# Learned estimates of DFT results for real and hypothetical materials (not simulated directly)

We ran ML-r²SCAN on Al24 Mn1 Zr7 (P4/mmm, #123) and found that its formation energy from the elements is -0.5 eV per atom.

We ran ML-r²SCAN on ScTiMnIr (F-43m) and found that its formation energy from the elements is -0.6 eV per atom.

When Sc4CS3 (C2/c) is calculated with ML-rev-vdW-DF2, the formation energy from the elements is -1.8 eV per atom.

When Pt4 Zn7 Zr3 (Immm, #71) is calculated with ML-r²SCAN, the formation energy from the elements is -0.7 eV per atom.

We ran ML-r²SCAN on La2RhZn2 (C2/m) and found that its formation energy from the elements is -0.5 eV per atom.

We ran ML-r2SCAN+U+rVV10 on F14 Hf4 N1 (P63/m, #176) and found that its formation energy from the elements is -3.8 eV per atom.

We ran ML-r²SCAN on In1 N5 Y4 (P4/mmm, #123) and found that its formation energy from the elements is -1.5 eV per atom.

When As1 Ba2 N1 Zn1 (P21/c, #14) is calculated with ML-r2SCAN+rVV10, the formation energy from the elements is -0.9 eV per atom.

We ran ML-r²SCAN on Au2 C3 V4 (P3m1, #156) and found that its formation energy from the elements is -0.5 eV per atom.

When Cr1 Ru1 V4 (P3m1, #156) is calculated with ML-r²SCAN, the formation energy from the elements is -0.2 eV per atom.

We ran ML-r²SCAN on Ce2 N6 Np1 Th3 (C2/m, #12) and found that its formation energy from the elements is -1.7 eV per atom.

When Al9 In3 Li3 Rh4 Ti1 (Imm2, #44) is calculated with ML-r2SCAN+rVV10, the formation energy from the elements is -0.6 eV per atom.

We ran ML-r²SCAN on Na2 Pu1 S4 Y1 (P2/m, #10) and found that its formation energy from the elements is -2.0 eV per atom.

We ran ML-r2SCAN+rVV10 on Cu2 Na1 Sn1 (R-3m, #166) and found that its formation energy from the elements is 0.0 eV per atom.

We ran ML-r²SCAN on Al3 Ir4 Zn1 (Pmmm, #47) and found that its formation energy from the elements is -0.9 eV per atom.

When C16H14ClIO (P21) is calculated with ML-r2SCAN+rVV10, the formation energy from the elements is -0.1 eV per atom.

When Ac6Y3Bi3Te3S4 (I-4m2) is calculated with ML-r²SCAN, the formation energy from the elements is -1.8 eV per atom.

We ran ML-r²SCAN on Cl4 Na2 Pb1 (I-42d, #122) and found that its formation energy from the elements is -1.8 eV per atom.

We ran ML-r2SCAN+rVV10 on O5 P2 Si1 (Cmc21, #36) and found that its formation energy from the elements is -2.2 eV per atom.

When Cu2CoSiO5 (C2/m) is calculated with ML-HSE06, the formation energy from the elements is -1.6 eV per atom.

We ran ML-r2SCAN+rVV10 on Cl3 O4 S1 V1 (Pbcn, #60) and found that its formation energy from the elements is -1.6 eV per atom.

When Mn1 W12 (R-3m, #166) is calculated with ML-r²SCAN, the formation energy from the elements is 0.1 eV per atom.

When S2 Y1 (P21/c, #14) is calculated with ML-r²SCAN, the formation energy from the elements is -2.0 eV per atom.

When La3 Se2 (Pnma, #62) is calculated with ML-r2SCAN+rVV10, the formation energy from the elements is -1.8 eV per atom.